Machine-learning estimates, not calculations

{"formula": "P6/mmm LaCu2 (0001)/R-3m LiPb (01-12) junction", "xc": "ML-predicted r²SCAN+rVV10", "work per unit area to separate the interface into two free surfaces [J m⁻²]": 1.59}
{"formula": "Fm-3m CoSi2 (111)/R-3 BiI3 (0001) junction", "xc": "ML-predicted r²SCAN+rVV10", "remark": "this method failed a lab check: work of separation", "work per unit area to separate the interface into two free surfaces [J m⁻²]": 0.52}
{"formula": "I41/amd ZrSiO4 (100)/Fm-3m MnO (100) junction", "xc": "ML-predicted r²SCAN+rVV10", "work per unit area to separate the interface into two free surfaces [J m⁻²]": 1.07}
{"formula": "P42/mnm MoO2 (001)/I4/mmm Ca4Sb2O (001) junction", "xc": "ML-predicted r²SCAN+rVV10", "remark": "this method failed a lab check: work of separation", "work per unit area to separate the interface into two free surfaces [J m⁻²]": 1.65}
{"formula": "Fm-3m Rh2P (111)/P-3m1 CaMg2As2 (0001) junction", "xc": "ML-predicted r²SCAN+rVV10", "remark": "this method failed a lab check: work of separation", "work per unit area to separate the interface into two free surfaces [J m⁻²]": 1.4}
{"formula": "P63/mmc Nb2GaC (0001)/Pm-3m ThRh3 (110) junction", "xc": "ML-predicted r²SCAN+rVV10", "work per unit area to separate the interface into two free surfaces [J m⁻²]": 5.12}
{"formula": "Fd-3m SrPd2 (111)/I4/m Nb5Te4 (110) junction", "xc": "ML-predicted r²SCAN+rVV10", "work per unit area to separate the interface into two free surfaces [J m⁻²]": 1.3}
{"formula": "Pnnm OsAs2 (010)/F-43m ZnSe (110) junction", "xc": "ML-predicted r²SCAN+rVV10", "work per unit area to separate the interface into two free surfaces [J m⁻²]": 1.22}
{"formula": "I4/mmm In (101)/Pm-3m HoHg (111) junction", "xc": "ML-predicted r²SCAN+rVV10", "work per unit area to separate the interface into two free surfaces [J m⁻²]": 2.04}
{"formula": "R-3m Ti8C5 (0001)/Pnma LaYO3 (110) junction", "xc": "ML-predicted r²SCAN+rVV10", "remark": "this method failed a lab check: work of separation", "work per unit area to separate the interface into two free surfaces [J m⁻²]": 2.23}
{"formula": "P63/mmc VP (10-10)/F-43m ScPtSb (100) junction", "xc": "ML-predicted r²SCAN+rVV10", "remark": "this method failed a lab check: work of separation", "work per unit area to separate the interface into two free surfaces [J m⁻²]": 2.13}
{"formula": "P63/mmc Ti2InN (0001)/P-3m1 Tm2O2S (0001) junction", "xc": "ML-predicted r²SCAN+rVV10", "remark": "this method failed a lab check: work of separation", "work per unit area to separate the interface into two free surfaces [J m⁻²]": 2.78}
{"formula": "Pm-3m HfRu (110)/Pnma YScO3 (001) junction", "xc": "ML-predicted r²SCAN+rVV10", "remark": "this method failed a lab check: work of separation", "work per unit area to separate the interface into two free surfaces [J m⁻²]": 2.65}
{"formula": "Immm Nb3B4 (001)/Pnma LaAsTe (100) junction", "xc": "ML-predicted r²SCAN+rVV10", "remark": "this method failed a lab check: work of separation", "work per unit area to separate the interface into two free surfaces [J m⁻²]": 2.22}
{"formula": "P6/mmm TaB2 (0001)/F-43m GaAs (111)A junction", "xc": "ML-predicted r²SCAN+rVV10", "remark": "this method failed a lab check: work of separation", "work per unit area to separate the interface into two free surfaces [J m⁻²]": 2.91}
{"formula": "R-3c GaF3 (01-12)/P63mc GaN (10-10) junction", "xc": "ML-predicted r²SCAN+rVV10", "work per unit area to separate the interface into two free surfaces [J m⁻²]": 1.13}
{"formula": "P42/m La2Pd2O5 (110)/P63/mmc WS2 (0001) junction", "xc": "ML-predicted r²SCAN+rVV10", "work per unit area to separate the interface into two free surfaces [J m⁻²]": 0.58}
{"formula": "Cmcm ScGe2 (010)/P6/mmm AlB2 (10-11) junction", "xc": "ML-predicted r²SCAN+rVV10", "work per unit area to separate the interface into two free surfaces [J m⁻²]": 2.22}
{"formula": "Fm-3m PtIn2 (110)/P21/m Pt6Si5 (001) junction", "xc": "ML-predicted r²SCAN+rVV10", "work per unit area to separate the interface into two free surfaces [J m⁻²]": 2.44}
{"formula": "Imma BaAg2(011) on R-3m PdCoO2(0001)", "xc": "ML-predicted r²SCAN+rVV10", "work per unit area to separate the interface into two free surfaces [J m⁻²]": 3.08}
{"formula": "Cmcm CrB (111)/Fm-3m ScS (100) junction", "xc": "ML-predicted r²SCAN+rVV10", "work per unit area to separate the interface into two free surfaces [J m⁻²]": 1.95}
{"formula": "P63/mmc Ti2AlC (0001)/Pnnm CaBr2 (010) junction", "xc": "ML-predicted r²SCAN+rVV10", "remark": "this method failed a lab check: work of separation", "work per unit area to separate the interface into two free surfaces [J m⁻²]": 1.02}
{"formula": "P63/mmc Pt2Si3 (10-10)/Fdd2 Sr3As4 (110) junction", "xc": "ML-predicted r²SCAN+rVV10", "remark": "this method failed a lab check: work of separation", "work per unit area to separate the interface into two free surfaces [J m⁻²]": 1.19}
{"formula": "P-62m Pt2Ge (10-10)/Pnma Na2S5 (011) junction", "xc": "ML-predicted r²SCAN+rVV10", "remark": "this method failed a lab check: work of separation", "work per unit area to separate the interface into two free surfaces [J m⁻²]": 1.04}
{"formula": "P42/mnm TaO2 (110)/Pnma PdSi (011) junction", "xc": "ML-predicted r²SCAN+rVV10", "work per unit area to separate the interface into two free surfaces [J m⁻²]": 1.7}
{"formula": "P6/mmm LaZn5(10-10) on Pnma Cr3C2(001)", "xc": "ML-predicted r²SCAN+rVV10", "work per unit area to separate the interface into two free surfaces [J m⁻²]": 3.18}
{"formula": "Pnnm NiSb2 (010)/P4/mbm YB4 (110) junction", "xc": "ML-predicted r²SCAN+rVV10", "work per unit area to separate the interface into two free surfaces [J m⁻²]": 2.19}
{"formula": "Fm-3m NiO(100) on Pnnm RuAs2(101)", "xc": "ML-predicted r²SCAN+rVV10", "work per unit area to separate the interface into two free surfaces [J m⁻²]": 1.09}
{"formula": "Fm-3m Ag (111)/Fd-3m ScNi2 (111) junction", "xc": "ML-predicted r²SCAN+rVV10", "work per unit area to separate the interface into two free surfaces [J m⁻²]": 3.02}
{"formula": "Fm-3m ScSe (100)/Fm-3m HfN (100) junction", "xc": "ML-predicted r²SCAN+rVV10", "work per unit area to separate the interface into two free surfaces [J m⁻²]": 0.89}
{"formula": "F-43m CdSe (110)/I-42d AgAlTe2 (110) junction", "xc": "ML-predicted r²SCAN+rVV10", "work per unit area to separate the interface into two free surfaces [J m⁻²]": 0.89}
{"formula": "P6/mmm LaGa2 (10-11)/P-6m2 WC (10-10) junction", "xc": "ML-predicted r²SCAN+rVV10", "work per unit area to separate the interface into two free surfaces [J m⁻²]": 2.82}